Estimated by a model fitted to DFT

| Formula | Theory | Remark | Work of separation W_sep [J/m^2] |
|---|---|---|---|
| Pnma Sr2Si(001) on P2/c GdTaO4(001) | ML-predicted r2SCAN+rVV10 | - | 0.93 |
| Im-3m Fe(110) on F-43m CdSe(110) | ML-predicted r2SCAN+rVV10 | this method failed a lab check: work of separation | 1.68 |